Within ML-r²SCAN, the (10-10) surface of CaSb2O6 (P-31m) is found to have a predicted surface electronic gap of 2.84 eV.